# Machine-learning estimates for known or invented materials (not calculations)

Task: estimate the ML-r²SCAN result for SrCaAsF [No. 129].
Answer: hole density of states mass 3.8 m_e